Approximate values from a learned model for known or invented materials.

[ML-r²SCAN] Sc₃MgTi₄CrTc₁₅ (P3m1): estimated energy band gap = 0.00 eV
[an ML model of the study of a defect (r2SCAN, against HSE06's band edges)] CuGe₂N₃ (Cmc2₁), O-for-N substitution (remark: further charges may be stable): energy of formation of the defect with the Fermi energy at the gap centre, in the growth limit that favours it = 0.85 eV
[an ML model of a dielectric-dependent hybrid with spin–orbit coupling] BaₓSr₁₋ₓZrO₃ (x = 0.5)/SrTiₓGe₁₋ₓO₃ (x = 0.75) heterostructure, (001) orientation, at the in-plane lattice constant of Ba₀.₅Pb₀.₅TiO₃ (remark: this method failed a lab check): band offset VBM(Ba₀.₅Sr₀.₅ZrO₃) − VBM(SrTi₀.₇₅Ge₀.₂₅O₃) = -0.65 eV
[ML-r²SCAN] TiMgTe (Pnma), Mg and Ti on each other's sites, charge: 0: E_f (close antisite pair) = 1.03 eV
[an ML model of a learned potential] a-Te₆₅Sb₃₅: mass density ρ_m = 6.08 g/cm^3
[ML-r²SCAN] In₅As₄P(112̄) slab (Cm): valence band maximum below the vacuum level = 5.15 eV
[ML-r²SCAN] CaAu₁₀Hg₂ (Cm): intrinsic resistivity at 300 K = 17.6 μΩ·cm
[an ML model of the study of a defect (r2SCAN, against HSE06's band edges)] GeO2 (P42/mnm), Mn on Ge's site (remark: further charges may be stable): energy of formation of the defect with the Fermi energy at the gap centre, in the growth limit that favours it = 0.19 eV